Machine-learning estimates, not calculations

Calculations on P4/nmm SrTiN2(001) on Fm-3m LiF(100) with ML-estimated r2SCAN+rVV10 yield a work of interfacial separation of 0.58 J m⁻².